Estimates, from a fitted model

# ML-estimated Poisson's ratio; ML-estimated Debye characteristic temperature [K]; ML-estimated incompressibility [GPa]; ML-estimated volume per atom V₀ [Å³]; ML-estimated thermal conductivity [W/m·K]
Zr₉Ga₆SiNi₂ | 0.26 364 125 18.24 9.5
NaC₃N₅ | 0.30 322 18.4 12.83 3.93
Ce0.08Tb0.92P | 0.22 342 97 23.3 2.87
Rb₀.₉₂Cs₀.₀₈F | 0.29 219 27.6 23.2 1.30
CsHN₅O | 0.32 180 13.3 15.76 1.06
Cd₂InSi₂P₅ | 0.29 337 81 21.7 6.6
TaC₀.₈₂₆₅B₀.₀₄₃₅ | 0.23 517 318 11.59 23.7
Eu0.9Ba0.1O | 0.25 333 102 17.50 1.87
K₅HfSb₃ | 0.28 160 18.1 37.4 0.92
Ti₀.₉₁Ga₀.₀₉ (P6₃/mmc) | 0.31 403 106 17.21 7.5
Cl0.95I0.05F3 | 0.28 180 9.7 15.74 1.20
YbS₀.₂₅Te₀.₇₅ (Fm-3m) | 0.21 200 50 29.7 1.64
SbH₃C₂N₁₀ | 0.29 254 13.9 12.64 2.10
Tm₂SrFe₂O₇ | 0.29 444 165 12.06 3.93
Nb₃GeN₂ (P6₃/mmc) | 0.28 477 241 12.70 19.9
Ni₆PdS₈ | 0.31 356 104 14.91 8.2